{"compound": "Cu(Br) alloy at 650 K", "method": "ML-r2SCAN meta-GGA", "GB segregation free energy [eV]": -1.1}
{"compound": "amorphous Sb51Se26Te23", "method": "ML-r²SCAN+rVV10", "remark": "a learned potential made the glass", "per-atom formation energy [eV per atom]": 0.0}